Estimates for ideal, clean interfaces

ML-predicted r2SCAN+rVV10 run on I41md TaP(103) on Pnma Pd3B(001) finished: work of separation = 2.56 J/m²
ML-predicted r2SCAN+rVV10 run on Fm-3m PrH2(111) on a Pm-3m Ni3Si(110) substrate finished: work of separation = 3.1 J/m²